crystal; symmetry; theory; result
BiF3(101)/HfSe3(001); -; ML-r2SCAN+rVV10; shortest distance across 3.08 Å
K2ZnSnTeS3; Cm; ML-r2SCAN+rVV10 and r2SCAN; largest longitudinal e 0.33 C/m²